Estimates for ideal, clean interfaces

Task: estimate the surrogate r2SCAN+rVV10 result for Ta3N5(110) on a CaPdF6(01-12) substrate.
Answer: work of separation 1.12 J/m²

Q: What does surrogate r2SCAN+rVV10 give for R-3 BaSnF6(01-12) on Fm-3m RbBr(100)?
A: The work of separation is 0.35 J/m².

Q: What does surrogate r2SCAN+rVV10 give for TaC(100) on a LaH2(110) substrate?
A: The work of separation is 1.43 J/m².

Task: estimate the surrogate r2SCAN+rVV10 result for K(110) on a ScVO4(101) substrate (remark: this method failed a lab check: work of separation).
Answer: work of separation 1.11 J/m²

Task: estimate the surrogate r2SCAN+rVV10 result for MgPd(110) on a TiW(100) [bcc (100)] substrate.
Answer: work of separation 3.06 J/m²

Q: What does surrogate r2SCAN+rVV10 give for Pm-3m TiTc(100) on R-3m RbHoS2(10-11) (remark: this method failed a lab check: work of separation)?
A: The work of separation is 1.43 J/m².

Q: What does surrogate r2SCAN+rVV10 give for SrTiO3(110) on a GdScO3(100) substrate?
A: The work of separation is 2.97 J/m².

Task: estimate the surrogate r2SCAN+rVV10 result for HgIn(01-12) on a Te2SO7(110) substrate (remark: this method failed a lab check: work of separation).
Answer: work of separation 0.54 J/m²